Formula; Space group; Theory; Predicted band-gap energy [eV]
Ti3Rh2Mg3; P-62m, no. 189; ML-r2SCAN meta-GGA; 0.00
PtCuIn4; P4/mmm, no. 123; ML-r2SCAN meta-GGA; 0.00
Cr2GeO5; I41/amd; ML-r2SCAN+U; 2.61
Li3Th2AsSe9; P-3m1; ML-TASK; 0.75